crystal; theory; remark; work of separation [J/m²]
cubic Pt (100)/W (100) (Im-3m) interface; ML-r²SCAN+rVV10; this method failed a lab check; 6.14
cubic K2SiF6 (111)/orthorhombic RhSi (111) interface; ML-r²SCAN+rVV10; this method failed a lab check; 0.26
Fm-3m HfO2(111) on Pnma YF3(101); ML-r²SCAN+rVV10; this method failed a lab check; 1.38
Fm-3m MgSe(100) on R-3 Pd20Te7(11-20); ML-r²SCAN+rVV10; this method failed a lab check; 1.01